| Crystal | Space group | Functional | Estimated band gap [eV] |
|---|---|---|---|
| TlPb7Te8 | R-3m | ML-HSE | 0.00 |
| ZrOSe | P4/nmm, no. 129 | an ML model of an optimally tuned hybrid with spin-orbit coupling | 1.44 |
| BaZrP2 | I41/amd | ML-HSE | 0.00 |
| C$_8$H$_8$Ag$_2$N$_6$O$_7$S | Cc, no. 9 | ML-HSE | 3.53 |
| HfZr$_3$Sc$_8$Co$_{12}$ | P4$_2$/nmc, no. 137 | ML-HSE | 0.00 |
| SbRhTi$_4$Sn$_{14}$Te$_{40}$ | P$\bar{1}$, no. 2 | ML-G0W0 with spin-orbit coupling | 0.40 |
| Sc$_{16}$Ge$_{15}$MoO$_{56}$ | C2/m, no. 12 | ML-HSE | 2.46 |
| CsKZnBr$_4$ | P2$_1$/m, no. 11 | ML-HSE | 5.00 |
| Na$_2$HfS$_3$ | C2/c, no. 15 | ML-DD-r2SCANH with spin-orbit coupling | 3.46 |
| Y$_4$In$_2$O$_9$ | P$\bar{3}$c1, no. 165 | ML-DD-RSH-CAM with spin-orbit coupling | 6.27 |
| Y3Ga5O12 | Ia-3d | ML-HSE06+D3 | 5.44 |
| K$_3$NaPb$_4$O$_6$ | R3, no. 146 | ML-G0W0 with spin-orbit coupling | 2.75 |
| Ti3Zr3O10Se2 | P21/c | ML-HSE | 1.55 |
| BaLaON | Pca2$_1$, no. 29 | ML-DD-r2SCANH with spin-orbit coupling | 2.59 |
| Li$_3$In$_6$CuAg$_2$Te$_{12}$ | P222$_1$, no. 17 | ML-HSE | 1.35 |
| AuAlS2 | R-3m | ML-HSE | 2.35 |